Task: estimate the ML-HSE06 result for the (001) surface plane of Zn₂Si₂Sb₃P in C2 (from the bulk band edges).
Answer: ionization potential 4.65 eV

Task: estimate the ML-PBEsol+U result for GdTiO3 in Pnma.
Answer: static dielectric constant 21.1

Task: estimate the ML-r²SCAN+D3 result for a-Si₆Sb₆Se₈S₈₀ (at.%) (remark: a learned potential made the glass).
Answer: predicted gap without tail states 2.08 eV

Task: estimate the ML-r2SCAN result for Ag3Te2 in Ibam.
Answer: plasma frequency 3.22 eV

Q: What does ML-r²SCAN+rVV10 with HSE06 band edges give for the Cd(0001)/Sr-terminated orthorhombic perovskite-type SrHfO₃(101) interface?
A: The electron barrier is 2.71 eV.

Task: estimate the ML-r²SCAN+rVV10 result for CuAu(101) on VB(111) (CrB structure) (remark: this method failed a lab check).
Answer: work of separation 3.16 J/m²

Task: estimate the ML-r2SCAN result for a-SiO₂ covered by crystalline Pb₃Ag (remark: a learned potential made the glass).
Answer: unrelaxed work of separation 0.04 J/m²

Q: What does ML-r2SCAN give for Ba₃Al₂HfO₈ in P3̄m1?
A: The hole mass is 4.6 m_e.

Q: What does ML-r2SCAN give for GaTa3O9 in Cc?
A: The electron effective mass is 1.35 m_e.

Q: What does an ML model of an optimally tuned hybrid with spin-orbit coupling give for BaSr₃Ti₄O₁₂ in I4mm?
A: The predicted band gap is 3.69 eV.

Task: estimate the ML-r²SCAN+rVV10 with HSE06 band edges result for Pm-3m KMgF3(100) on C2 BaTi2O5(10-1).
Answer: valence offset (film less substrate) -3.18 eV

Q: What does ML-r²SCAN+D3 give for amorphous Ge55Ga9Sb16S14Te6 (remark: a learned potential made the glass)?
A: The formation energy is -0.08 eV/atom.